Estimates, from a fitted model

For each compound: ML-estimated volume per atom [Å³]; ML-estimated Young's modulus [GPa]; ML-estimated Debye temperature [kelvins]
KRb2HoF6 19.73 42.7 250
NiB2F8 (No. 14) 11.30 53 390
K6Si3As5 29.2 28.4 210
Si6Ta3Ti4 15.06 291 480
Ca21Mg4Bi18 (No. 12) 31.2 53 190
Te4H4F2BrN 18.53 21.8 170
RbB3H2O5F2 11.71 41.3 340
BaNb2Cu2O8 12.62 142 400
Rb2Co2PbF8 (No. 166) 15.54 61 290
BaBi2S4 27.3 45.3 190
K4MnSb2Se8 30.7 22.7 160
CsC4Cl3O9 17.98 12.8 180
CaSn4 27.0 51 190
Rb0.03Na0.97NbS2 17.83 124 410
H6O4P8Sc 15.31 26.2 290
Rb2ZnGe3S8 25.9 33.4 220